Properties predicted by machine learning (not simulated directly):

With ML-r2SCAN with HSE06 band edges, we obtain for Mg substituting for In in ordered In₀.₇₅Al₀.₂₅P (space group No. 215) (defect formation energy minimized over growth conditions) (remark: further charges may be stable) a defect formation energy at mid-gap of 0.34 eV.
With ML-r2SCAN+rVV10 with HSE06 band edges, we obtain for N substituting for S in ordered MoSe₁.₅S₀.₅ (space group No. 156) (defect formation energy minimized over growth conditions) (remark: further charges may be stable) a defect formation energy at mid-gap of 1.30 eV.
With an ML model of the study of a defect (r2SCAN, against HSE06's band edges), we obtain for a H interstitial defect in periclase (MgO) (remark: further charges may be stable) a defect formation energy at mid-gap under the most favorable growth conditions of 2.67 eV.
With an ML model of the study of a defect (r2SCAN, against HSE06's band edges), we obtain for interstitial H in MgGa2O4 (space group P4122) (remark: further charges may be stable) a defect formation energy at mid-gap under the most favorable growth conditions of 0.70 eV.